# Surrogate-model predictions for possibly hypothetical materials (not first-principles results)

CaBe2Ge2-type Pd2SrSb2, neutral palladium monovacancy (V_Pd), palladium-rich environment | ML-DFT-r2SCAN | E_f 0.93 eV
Pt2Ir2FeInZn2 (P3m1), neutral iron monovacancy (V_Fe), iron-rich environment | ML-DFT-r2SCAN | E_f 0.84 eV
Al15ReC8 (P3m1), neutral aluminum monovacancy (V_Al), aluminum-rich environment | ML-DFT-r2SCAN | E_f 0.76 eV
TiNiSi-type CoMnGe, neutral cobalt monovacancy (V_Co), cobalt-rich environment | ML-DFT-r2SCAN | E_f 0.84 eV